amorphous Zr52Ni48 oxide; ML-r²SCAN+rVV10 (remark: a learned potential made the glass); formation energy -2.95 eV/atom
Zn4FeCu4Os3 [P2221]; ML-r2SCAN; predicted band gap 0.00 eV